crystal  space group  case  theory  remark  result
BiInO3–LaAl0.75Sc0.25O3 heterointerface on a (001) PbHf0.75Ti0.25O3 substrate  -  -  an ML model of a dielectric-dependent hybrid with spin–orbit coupling  this method failed a lab check  electron barrier from the first layer into the second 1.5 eV
NbO_x-inserted amorphous SiO2/HfO2 at a cation dose of 10.9×10¹⁴ cm⁻²  -  -  ML-DFT-r2SCAN  a learned potential made the glass; this method failed a lab check; the HfO2 is largely crystalline  threshold shift -0.24 V
monolayer SnO supported on IrO2(110)  -  -  ML-r2SCAN+rVV10 with HSE06 band edges  this method failed a lab check  electron barrier 2.2 eV
ZrCu2Ir2 (1 1 4) surface  I4/mmm, No. 139  -  ML-DFT-r2SCAN  -  surface energy 2.0 J/m²
Li(NH3)Cl  Cmc21  -  ML-r2SCAN+rVV10  -  formation energy -1.0 eV per atom
MgH2Te2  P-3m1, No. 164  -  ML-DFT-HSE06  -  estimated band gap 2.6 eV
MgCd2Te3  Cc, No. 9  substitutional lithium impurity at the magnesium site, growth conditions most conducive to defect formation  ML-r2SCAN+rVV10 with HSE06 band edges  further charges may be stable  formation energy with Fermi level in mid gap 0.2 eV
Fe2N2O7 (0 0 1) surface  C2/c, No. 15  from the bulk band edges  ML-DFT-r2SCAN  -  ionization energy 5.9 eV
Dy2Pt2Pb  P4/mbm  -  ML-DFT-r2SCAN  -  phonon-limited resistivity at 300 K 26 μΩ cm
Sc4SnTe2S  P2/m, No. 10  -  ML-r2SCAN+rVV10  -  bulk modulus 75 GPa
amorphous HfO2–GeO2–SiO2–B2O3 (50 mol% HfO2, 25.5 mol% GeO2, 22.4 mol% SiO2, 2 mol% B2O3)  -  -  ML-r2SCAN with HSE06's shift  a learned potential made the glass; this method failed a lab check  estimated Tauc gap 5.6 eV
Sc6AuIn5  Cmmm, No. 65  -  ML-DFT-r2SCAN  -  shear modulus 36 GPa
Na3Bi2PuS6  C2/m  -  ML-DFT-r2SCAN  -  electronic permittivity 6.3
SnCu5Co7  Imm2, No. 44  -  ML-DFT-r2SCAN  -  plasma frequency 4.5 eV
La3MnCo8  R3m  (10-14) surface  ML-DFT-r2SCAN  -  adsorption energy of H by r2SCAN -0.8 eV
film of TaSi on Al2O3  -  -  ML-DFT-r2SCAN  a learned potential made the glass  unrelaxed work of separation 1.4 J/m²
monolayer Bi2Se3 supported on NiTe2  -  -  ML-r2SCAN+rVV10 with HSE06 band edges  this method failed a lab check  electron barrier -0.6 eV
Zn2CuPd7  Aem2  (322) surface  an ML model of the study of adsorption in HSE06+D4 (starting from r2SCAN's structures)  -  adsorption energy of H by HSE06+D4 -0.7 eV
amorphous Ga58Si22Ge20  -  -  ML-r2SCAN+D3  a learned potential made the glass  formation energy -0.4 eV/atom
NiSb3  Im-3  (100) surface  ML-DFT-r2SCAN  -  work function 4.6 eV
hexagonal perovskite Ba5Ta4O15  -  substitutional nitrogen impurity at the oxygen site  ML-r2SCAN with HSE06 band edges  further charges may be stable  transition level above valence band (0/-1) 1.6 eV
amorphous As47Sb26Te22Se5  -  -  ML-r2SCAN+D3  a learned potential made the glass  formation energy 0.1 eV/atom
Pd5CdP (0 0 1) surface  P4/mmm, No. 123  -  an ML model of the study of adsorption in HSE06 (starting from r2SCAN+rVV10's structures)  -  adsorption energy of O by HSE06 0.8 eV
amorphous Te50Se33In11Sb6  -  -  ML-r2SCAN+rVV10  a learned potential made the glass  density 5.5 g/cm³